| Compound | Symmetry | Functional | Elastic modulus c<sub>33</sub> [GPa] |
|---|---|---|---|
| EuZrS<sub>3</sub> | Pnma | ML-r2SCAN | 115 |
| Ba<sub>4</sub>Sr<sub>2</sub>In<sub>12</sub>Sb<sub>9</sub>As<sub>3</sub> | R3 | ML-r2SCAN+rVV10 | 72 |
| Ti<sub>2</sub>ZrAs | P4/mmm | ML-r2SCAN | 209 |
| GdBi<sub>15</sub>O<sub>24</sub> | C2 | ML-r2SCAN and HSE06 | 99 |
| Ta<sub>12</sub>Mo<sub>5</sub>W<sub>15</sub> | R-3m | ML-r2SCAN | 417 |
| BAgPF | P4/nmm | ML-r2SCAN | 130 |
| ZrZnHf | P6<sub>3</sub>/mmc | ML-r2SCAN | 171 |
| Cu<sub>6</sub>OF<sub>11</sub> | Amm2 | ML-r2SCAN+U | 171 |
| C<sub>10</sub>H<sub>8</sub>SbO<sub>6</sub> | C2/c | ML-r2SCAN+rVV10 | 27 |
| Ni<sub>5</sub>AgGa<sub>4</sub> | P4/mmm | ML-r2SCAN | 190 |
| Ru<sub>3</sub>Al<sub>2</sub>Si<sub>4</sub> | Cmcm | ML-r2SCAN | 388 |
| calcium ferrite-type SrSc<sub>2</sub>O<sub>4</sub> | - | ML-r2SCAN | 282 |
| Th2NbBi | P4/mmm | ML-r2SCAN | 117 |
| Al2SnTe | I-42d | ML-r2SCAN+rVV10 | 71 |
| Ac<sub>2</sub>O<sub>3</sub> | C2/m | ML-r2SCAN | 170 |
| SrCaNi10 | Pmmm | ML-r2SCAN | 241 |
| Zr<sub>4</sub>Ti<sub>2</sub>MoPtAu<sub>3</sub> | P-6m2 | ML-r2SCAN | 224 |
| LaAu<sub>4</sub>Al<sub>2</sub> | I4/mmm | ML-r2SCAN | 189 |
| Ba<sub>2</sub>SnIr<sub>4</sub>As<sub>3</sub> | P-4m2 | ML-r2SCAN | 180 |
| LaBiO<sub>3</sub> | P-31c | ML-r2SCAN+rVV10 | 88 |
| La<sub>12</sub>Ti<sub>4</sub>Zn<sub>3</sub>CdS<sub>28</sub> | P6<sub>3</sub> | ML-r2SCAN | 96 |
| K<sub>2</sub>InCl<sub>5</sub>·H<sub>2</sub>O | Pnma | ML-r2SCAN | 32 |
| Ba<sub>3</sub>Zr | Imm2 | ML-r2SCAN | 26 |
| Sc<sub>6</sub>MnCoSbRh<sub>6</sub>Au | P4/nmm | ML-r2SCAN | 210 |